At the ML-r2SCAN+rVV10 with HSE06 band edges level, the Cd(0001)/rock salt-type BaO(110) interface shows an electron barrier of 0.68 eV. According to ML-r2SCAN+rVV10 with HSE06 band edges, the TiN(001)/molybdite-type MoO3(100) interface has an electron barrier of 0.37 eV.